ML-r2SCAN+rVV10 with HSE06 band edges gives Ba₂ZrS₄(001) (I4/mmm) covered by CuAl(001) (C2/m) (remark: this method failed a lab check) a Φ_Bp of 2.06 eV.
ML-DFT (r2SCAN) predicts that BaNi₃Ge₂ [C2/m] has an imaginary part of the interband dielectric function at 3 eV of 7.78.